Within ML-DFT (r2SCAN), MnZnO2 (Pbca) (temperature: 300) is found to have a lattice contribution to the thermal conductivity at 300 K (directional average, single isotope per element, r2SCAN + BTE) of 11 W/mK.
LuScHgTe2O2 (R3m) was studied in ML-DFT (r2SCAN), where its lattice contribution to the thermal conductivity at 300 K (directional average, single isotope per element, r2SCAN + BTE) equals 1.7 W/mK.
Within ML-r2SCAN+rVV10, La3AgGeSe7 (I-4, No. 82) is found to have a lattice contribution to the thermal conductivity at 300 K (directional average, single isotope per element, r2SCAN + BTE) of 1.2 W/mK.
CaSc2S4 (P2/m) was studied in ML-DFT (r2SCAN), where its lattice contribution to the thermal conductivity at 300 K (directional average, single isotope per element, r2SCAN + BTE) equals 7 W/mK.
Ra6YAc(BO3)6 (R-3, No. 148) (temperature: 300) was studied in ML-DFT (r2SCAN), where its lattice contribution to the thermal conductivity at 300 K (directional average, single isotope per element, r2SCAN + BTE) equals 0.9 W/mK.
the copper ruthenium oxide Cu2RuO6 (P-1, No. 2) (at 300 K) was studied in ML-DFT (r2SCAN), where its isotopically pure lattice thermal conductivity equals 7 W/mK.
Within ML-DFT (r2SCAN), the cadmium manganese gallium sulfide CdMnGa4S8 (P-4, No. 81) is found to have a lattice contribution to the thermal conductivity at 300 K (directional average, single isotope per element, r2SCAN + BTE) of 8 W/mK.
Within ML-DFT (r2SCAN), ordered Ba0.2Ca0.8S (I4/mmm, No. 139) (at 300 K) is found to have an isotopically pure lattice thermal conductivity of 5 W/mK.
Within ML-r2SCAN+rVV10, K8NiAg3SbAs3 (P-1, No. 2) (at 300 K) is found to have an isotopically pure lattice thermal conductivity of 0.7 W/mK.
NiCrO4·H2O (C2/c, No. 15) (at 300 K) was studied in ML-r2SCAN+U, where its isotopically pure lattice thermal conductivity equals 5 W/mK.
Within ML-r2SCAN+U, the yttrium tungsten oxide Y5W2O12 (Pmn21, No. 31) (at 300 K) is found to have an isotopically pure lattice thermal conductivity of 5 W/mK.
LuScO3 (P63cm) was studied in ML-DFT (r2SCAN), where its lattice contribution to the thermal conductivity at 300 K (directional average, single isotope per element, r2SCAN + BTE) equals 10 W/mK.